| formula | symmetry | case | theory | remark | result |
|---|---|---|---|---|---|
| HfHg2O4 | Fddd, No. 70 | - | ML-r²SCAN+rVV10 | - | effective mass of electrons 0.5 m_e |
| monoclinic Ga4GeO8(20-1)/cubic CdS(110) | - | - | ML-r²SCAN+rVV10 with HSE06 band edges | - | E_v(Ga4GeO8) - E_v(CdS) -2.4 eV |
| VCoSi on InGaP2(001) | - | - | ML-r²SCAN with HSE06 band edges | this method failed a lab check | Schottky barrier to the conduction band 0.8 eV |
| AgZrF5 | C2/c | - | ML-HSE06 | - | estimated band-gap energy 5.1 eV |
| AlAsSb (Sb fraction 0.125)/Zn0.75Mg0.25S0.25Se0.75 heterojunction grown on GaAs0.625P0.375(001) | - | - | ML-HSE06 + spin-orbit coupling | this method failed a lab check | E_c(Zn0.75Mg0.25S0.25Se0.75) - E_c(AlAs0.875Sb0.125) 0.1 eV |
| F-43m ZnS(100) on C2/m CoGe(001) | - | - | ML-r²SCAN+rVV10 | this method failed a lab check | work of separation W_sep 2.3 J/m2 |
| Mg3Na2Te4 (010) surface | Cmmm, No. 65 | - | ML-r²SCAN | - | ionisation energy 4.7 eV |
| Mg7P8O24 | Pm-3m | - | ML-r²SCAN | - | ΔE_f -2.5 eV/atom |
| PbPtZn3Cl6O8 | P-3m1, No. 164 | - | ML-r²SCAN+rVV10 | - | effective mass of electrons 1.0 m_e |
| Pb8CdCs6 | Pa-3, No. 205 | - | ML-r²SCAN+rVV10 | - | hole effective mass 1.1 m_e |
| carbon | P6_3/mmc, No. 194 | dilute-limit Sb incorporation | ML-r²SCAN+rVV10 | - | E_sol relative to the pure solute element 7.3 eV |
| Fm-3m Al(111) on I41/amd Sn(101) | - | - | ML-r²SCAN+rVV10 | this method failed a lab check | work of separation W_sep 1.3 J/m2 |
| ZnCaF4 | Cmc2_1, No. 36 | - | ML-r²SCAN | - | effective mass of electrons 0.6 m_e |
| MoCuGe | Pnma, No. 62 | Mo–Cu antisite pair, charge: 0 | ML-r²SCAN | - | energy required to interchange two atoms on nearby lattice sites 1.8 eV |
| Pd4In3 | C2/c | (20-1) surface | ML-RPBE | - | work function 4.3 eV |
| melt-quenched amorphous 76.3GeO2–15.6Y2O3–8.1TiO2 (mol%) | - | - | an ML model of a learned potential | - | ρ_mass 4.1 g/cm³ |
| amorphous SiO2/HfO2 interface modified by an oxide layer of 50 at.% Mo and 50 at.% Yb on a cation basis | - | - | ML-r²SCAN | a learned potential made the glass; this method failed a lab check; the HfO2 is largely crystalline | V_th shift -0.12 V |
| a-HfSiO4–Re3Sr interface, with 4.5 O/nm² at the interface | - | - | ML-r²SCAN | a learned potential made the glass | unrelaxed work of separation 1.9 J/m2 |
| Mg4V (011) surface | Fmmm, No. 69 | - | ML-r²SCAN | - | work function 3.6 eV |
| BiSn2Li5 | P6_3mc, No. 186 | - | ML-HSE06 | - | estimated band-gap energy 0.1 eV |
| amorphous Te19Ga16S65 | - | - | an ML model of a learned potential | - | ρ_mass 3.4 g/cm³ |
| Al2GeS4 | Fmmm, No. 69 | - | ML-r²SCAN | - | ion-clamped dielectric constant (r²SCAN) 8 |
| RhInSr3O6 | R-3c, No. 167 | cobalt atom occupying a rhodium lattice site (Co_Rh) | ML-r²SCAN with HSE06 band edges | further charges may be stable | acceptor ionization energy (0/−) 2.0 eV |
| TcHg4O6 | R-3c, No. 167 | - | ML-r²SCAN | - | shear modulus μ 15 GPa |